Surrogate-model predictions for possibly hypothetical materials (not simulated directly)

compound  symmetry  case  functional  remark  result
Na3U4O12  C2/c  -  ML-DFT (r2SCAN)  -  valence-band hole effective mass 46 m_0
AlAs(110)–Ca₂In interface  -  -  ML-DFT (r2SCAN)  -  interface energy -0.7 J/m^2
glassy Hf₀.₈₄Zr₀.₁₆O₀.₉₇₉N₀.₆₈  -  -  ML-r2SCAN+rVV10  a learned potential made the glass  Young's modulus 163 GPa
glassy (Al₂O₃)₀.₃₁₇(Y₂O₃)₀.₂₇(SiO₂)₀.₄₁₃  -  -  ML-r2SCAN with HSE06's shift  a learned potential made the glass; this method failed a lab check  predicted optical band gap E_g from the Tauc plot 6.1 eV
ordered Sr₀.₅Ca₀.₅P  #189  Ge on the P site (Ge_{P})  ML-r2SCAN+rVV10 with HSE06 band edges  further charges may be stable  E(0/-1) - E_VBM 0.5 eV
NaMgTiTaO₆  #4  -  ML-DFT (r2SCAN)  -  optical dielectric constant 4.6
Cd₂SeTe(001)–TiNi₂Ga interface  -  -  ML-r2SCAN with HSE06 band edges  this method failed a lab check  E_c − E_F at the interface -0.1 eV
BaSnO₃/KTa₀.₇₅Nb₀.₂₅O₃ heterojunction grown on GdScO₃(001)  -  -  an ML model of a dielectric-dependent hybrid with spin–orbit coupling  this method failed a lab check  valence band offset (first layer relative to the second layer) -0.4 eV
GaAsSb (Sb content 75%)/In₀.₈₁₂₅Al₀.₁₈₇₅As₀.₈₇₅P₀.₁₂₅ heterojunction grown on InP(001)  -  -  ML-HSE06 with spin–orbit coupling  this method failed a lab check  valence band offset (first layer relative to the second layer) 0.7 eV
glassy (TiO₂)₀.₆₁₇(Al₂O₃)₀.₁₄₃(SiO₂)₀.₂₄  -  -  ML-DFT (r2SCAN)  a learned potential made the glass  formation energy per atom (ΔE_f) -3.0 eV/atom
Rb₃PSe₄  #121  -  ML-DFT (r2SCAN)  without LO-TO splitting  ω_max(Γ) 406 cm-1
P6/mmm ZrB2(0001) on R-3m CuAlO2(01-12)  -  -  ML-r2SCAN+rVV10 with HSE06 band edges  this method failed a lab check  E_c − E_F at the interface 1.4 eV
Pnnm NiSb2(010) on I4/mcm CuAl2(101)  -  -  ML-r2SCAN+rVV10  this method failed a lab check  work per unit area to separate the interface into two free surfaces 1.6 J/m^2
BL Ca(OH)₂  -  -  ML-r2SCAN+rVV10  this method failed a lab check  energy per unit area required to separate the layers 0.46 J/m^2
Ti₉Nb₃Pt₄N₄  #164  (11-20) face  ML-DFT (r2SCAN)  -  specific surface energy 2.3 J/m^2
crystalline Ti3HfN4 on amorphous ZrO2 with 2 O/nm² between them  -  -  ML-DFT (r2SCAN)  a learned potential made the glass  work of adhesion W_ad for rigid separation 3.7 J/m^2